Machine-learning estimates, not calculations

Crystal & Method & Remark & Result \\
\hline
tetragonal CdZnTe$_{2}$(001) [zincblende (100)] covered by hexagonal TaB$_{2}$(10$\bar{1}$1) & estimated r²SCAN+rVV10 & this method failed a lab check: work of separation & interface separation energy 1 J/m² \\
TiAl(101) on HfGeO4(001) (scheelite structure) & estimated r²SCAN+rVV10 & this method failed a lab check: a work of adhesion's change between two substrates & work of interfacial separation per unit area 2.8 J/m² \\
cubic HfRu(100) covered by hexagonal MnSb(10$\bar{1}$0) & estimated r²SCAN+rVV10 & - & interface separation energy 3 J/m² \\
rhombohedral MgCN$_{2}$(01$\bar{1}$2) covered by tetragonal Mo$_{5}$Si$_{3}$(100) & estimated r²SCAN+rVV10 & this method failed a lab check: work of separation & interface separation energy 1.1 J/m² \\
P-3m1 HfS2(0001) on Ibam Ba2ZnAs2(110) & estimated r²SCAN+rVV10 & - & interface separation energy 0.6 J/m² \\
α-B$_{6}$O(01$\bar{1}$2) covered by orthorhombic Bi$_{2}$SiO$_{5}$(100) & estimated r²SCAN+rVV10 & - & interface separation energy 3.9 J/m² \\
SrS(100)/LiCoO₂(10-14) interface & estimated r²SCAN+rVV10 & - & interface separation energy 0.7 J/m² \\
orthorhombic GdScO$_{3}$(001) covered by orthorhombic Ag$_{3}$Sn(100) & estimated r²SCAN+rVV10 & this method failed a lab check: work of separation & interface separation energy 0.9 J/m² \\
tetragonal Cu$_{2}$ZnSiTe$_{4}$(110) covered by face-centered cubic Ag(100) & estimated r²SCAN+rVV10 & this method failed a lab check: work of separation & interface separation energy 1 J/m² \\
Pna21 LiB3O5(100) on Fd-3m C(100) & estimated r²SCAN+rVV10 & - & interface separation energy 1 J/m² \\
B-terminated Mo$_{2}$B(001)–Mo(110) interface & estimated r²SCAN+rVV10 & this method has passed no lab check, and failed one on pairs that react & work of interfacial separation per unit area 5.4 J/m² \\
monoclinic NbTe$_{2}$(20$\bar{1}$) covered by tetragonal Ta$_{5}$Si$_{3}$(110) & estimated r²SCAN+rVV10 & - & interface separation energy 2 J/m² \\
TaN-terminated ε-TaN-type TaN(0001)–Ca(111) interface & estimated r²SCAN+rVV10 & this method has passed no lab check, and failed one on pairs that react & work of interfacial separation per unit area 3.3 J/m² \\
orthorhombic AlInN$_{2}$(010) [wurtzite (10-10)] covered by tetragonal Mn$_{2}$Au(001) & estimated r²SCAN+rVV10 & this method failed a lab check: work of separation & interface separation energy 2.4 J/m² \\
NiGe(210)–Pd(111) interface & estimated r²SCAN+rVV10 & this method has passed no lab check, and failed one on pairs that react & work of interfacial separation per unit area 3.4 J/m² \\
P63/mmc Co(10-11) on Fm-3m PbS(100) & estimated r²SCAN+rVV10 & this method failed a lab check: work of separation & interface separation energy 1.8 J/m² \\